Estimates, from a fitted model

Columns: ML-estimated Debye temperature [K]; ML-estimated average atomic volume [Å³]; ML-estimated thermal conductivity [W/(m K)]
Nb₀.₈₇Ti₀.₁₃ is 269 17.9 24.7
Cs2ZnO2 is 180 23 1.05
ErAs12Ir4 is 319 18.4 4.16
MnNbHf is 294 17.1 6.6
AlMnNi is 426 13.3 25.9
KCr2Se3 is 207 23 1.83
Hf₀.₃₄Ta₀.₆₆ is 187 19.7 18.5
LaFeAl4Ge2 is 394 18.5 9.2